Note: every value here is a machine-learned estimate of the named method's result; none was calculated or measured. Some random noise has been added.

With exchange and correlation described by surrogate HSE06, the pair binding energy (energy of the isolated neutral defects minus that of the neutral pair) for a pair of adjacent defects in ZnO (P63mc) comprising Au occupying one Zn site and a vacancy left by a missing O atom is about 3.32 eV.
The surrogate HSE06 defect-pair binding energy for Ru at a site normally held by Y directly beside a single Li interstitial in bixbyite Y2O3 (remark: all defects neutral) is 1.0 eV.
For a system consisting of the nearest-neighbour configuration of one Pt atom in an interstitial position and a single Mn interstitial in CdTe, the surrogate HSE06 association energy (energy released on pairing, with all species neutral) is 1.5 eV.
In the surrogate HSE06 description of the first-neighbour pair formed by one H atom in an interstitial position and the Mn_i defect in polar orthorhombic HfO2 (remark: all defects neutral), the defect-defect binding energy is about 0.8 eV.
For reference, the surrogate HSE06 defect-pair binding energy (all species neutral, positive for attraction) for a defect pair in Al2O3 (R-3c) with one N atom in place of a host O atom next to the C-on-O substitution is 0.46 eV.
Q: What is the surrogate HSE06 pair binding strength (energy by which the neutral pair lies below its separate neutral constituents) for substitutional Cl on the O site adjacent to the N_i defect in ZrO2? A: about 2.96 eV.
For a complex of a single Si atom replacing O and Sb on the Al sublattice at nearest-neighbour separation in θ-Al2O3, we find the surrogate HSE06 pair dissociation energy (energy needed to split the neutral pair into isolated neutral defects) to be 4.0 eV.
Density functional theory with surrogate HSE06 puts the complex binding energy (sum of the two neutral formation energies minus that of the neutral pair) for the Pt-on-Mo substitution immediately neighbouring Bi occupying one S site in bulk 2H-MoS2 at 1.3 eV.
Density functional theory with surrogate HSE06 puts the neutral-pair binding energy (positive when the pair is more stable than its separate neutral parts) for the nearest-neighbour pair of a single Pt atom replacing Al and substitutional Cr on the La site in rhombohedral LaAlO3 at 0.8 eV.
As for the nearest-neighbour configuration of Nb at a site normally held by La and P at a site normally held by O in rhombohedral LaAlO3, the neutral-pair binding energy with surrogate HSE06 comes out at 5.1 eV.
Estimated pair binding strength (energy by which the neutral pair lies below its separate neutral constituents) for an interstitial Co atom taken up by a vacant In site in InP (F-43m) (surrogate HSE06): 3.79 eV.
If you need the defect binding energy (pair and separate parts all uncharged, positive means bound) for monolayer MoS2 with an added Hf atom on top of the layer sitting right next to one Bi atom in place of a host Mo atom, surrogate HSE06 gives 5.9 eV.
In surrogate HSE06, the defect binding energy (pair and separate parts all uncharged, positive means bound) associated with As at a site normally held by O and the Bi-on-O substitution side by side in SrTiO3 is 2.2 eV.
Entry for the nearest-neighbour configuration of an extra Nb atom between lattice sites and S at a site normally held by O in rutile GeO2: surrogate HSE06 binding energy (separated minus paired, all defects neutral) = 0.4 eV.
The surrogate HSE06 data give the binding energy (cost of moving the two defects far apart, all species neutral) for the Mg_Al substitutional defect and an interstitial B atom side by side in θ-Al2O3 as 6.4 eV.
Applied to SiO2 containing the N_O substitutional defect and interstitial Pd as nearest neighbours, surrogate HSE06 gives the association energy (energy released on pairing, with all species neutral) as 5.4 eV.
